Approximate values from a learned model for possibly hypothetical materials (not first-principles results).

When a neutral missing oxygen atom (v(O)) in WScO4Cl [P4/nmm, tetragonal] (O-rich) is calculated with ML-r2SCAN, the ΔEf is 5.3 eV.